strontium stannate (SrSnO3) in #62, (103) slab, from the bulk band edges; ML-r²SCAN; ionization energy 6.6 eV
Ca2Si in Pnma, (100) surface, from the bulk band edges; ML-r²SCAN; ionization energy 2.3 eV
ordered In0.5Al0.5BO3 in #148, (10-14) slab, from the bulk band edges; ML-HSE; ionization energy 8.9 eV
ErY2CuO6 in C2/m, (001) surface, from the bulk band edges; ML-HSE (remark: 4f levels left out); ionization energy 6.6 eV
NaAl5Hf2O12 in #55, (010) slab, from the bulk band edges; ML-HSE; ionization energy 6.9 eV
C7H6CuN5 in #26, (110) slab, from the bulk band edges; ML-r²SCAN; ionization energy 4.8 eV
NaHoS2 in R-3m, (01-12) surface, from the bulk band edges; ML-HSE (remark: 4f levels left out); ionization energy 6.2 eV
Cs2I4O11 in P21/c, (111) surface, from the bulk band edges; ML-HSE; ionization energy 6.9 eV
Gd2PbAt2 in #164, (10-11) slab, from the bulk band edges; ML-r²SCAN; ionization energy 4.1 eV
Hg2NpO4 in P21/c, (130) surface, from the bulk band edges; ML-HSE; ionization energy 6.9 eV
CdMg2Se3 in #9, (010) slab, from the bulk band edges; ML-HSE; ionization energy 6.8 eV
ZnInPS in #160, (01-18) slab, from the bulk band edges; ML-HSE; ionization energy 5.7 eV